Surrogate-model predictions

crystal	theory	ideal work of separation [J m-2]
P6/mmm ThIr5(0001) on Fm-3m Ir(111)	estimated r²SCAN+rVV10	5.5
I41md NbAs(103) on Pm-3m CoGa(111)	estimated r²SCAN+rVV10	3
TiAl3 (001)/NbP (001) junction	estimated r²SCAN+rVV10	4.1
RbCl (100)/YPtSb (100) junction	estimated r²SCAN+rVV10	0.7